Estimated by a model fitted to DFT

compound, method, remark, ideal work of separation [J m⁻²]
Al3Sc(111)/Al2O3(11−20) (corundum structure) stack, ML-predicted r2SCAN+rVV10, this method failed a lab check: a work of adhesion's change between two substrates, 1.3
ZrCl2(0001)/InP(100) interface, ML-predicted r2SCAN+rVV10, -, 0.2
P4/nmm PaAs2(001) on R-3m B13C2(0001), ML-predicted r2SCAN+rVV10, -, 2.3
YbHg(100)/ZnCl2(100) interface, ML-predicted r2SCAN+rVV10, this method failed a lab check: work of separation, 1.7
CoGe2(110)/PdAs2(110) interface, ML-predicted r2SCAN+rVV10, -, 2.5
Pnma LaYO3(100) on Pnma SrGd2O4(001), ML-predicted r2SCAN+rVV10, -, 1.4
P4/mbm Hf3Si2(111) on I41/amd YSi2(101), ML-predicted r2SCAN+rVV10, -, 3.3
AlB2-type YSi2(10-10)/Nb2C(011) interface, ML-predicted r2SCAN+rVV10, -, 2.6
Ti3AlC(100)/MgSiAs2(001) interface, ML-predicted r2SCAN+rVV10, this method failed a lab check: work of separation, 2.4
MgPd(111)/TiGa3(001) interface, ML-predicted r2SCAN+rVV10, -, 2.8
P-6m2 WN(10-10) on P63/mmc BaAgP(10-10), ML-predicted r2SCAN+rVV10, this method failed a lab check: work of separation, 0.7
VH2(110)/GaAs(110) interface, ML-predicted r2SCAN+rVV10, this method failed a lab check: work of separation, 1.5